Properties predicted by machine learning for real and hypothetical materials

With ML-r²SCAN, we obtain for MnFe3P2 [Pmc2_1, No. 26] an ωp of 1.66 eV. With an ML model of a dielectric-dependent hybrid + SOC, we obtain for the SrxPb1−xSnO3 (x = 0.5)/BaxSr1−xZrO3 (x = 0.5) heterojunction (substrate: PrScO3(001)) (remark: this method failed a lab check) a VBO (Sr0.5Pb0.5SnO3 relative to Ba0.5Sr0.5ZrO3) of 0.93 eV. Calculations on the ScPd2B2C (001) surface [I4/mmm, No. 139] with ML-r²SCAN yield a vacuum work function of 4.32 eV. With ML-r²SCAN, we obtain for ZrO2 with a Rh3Mg overlayer (remark: a learned potential made the glass; this method failed a lab check) an effective work function of 4.20 eV.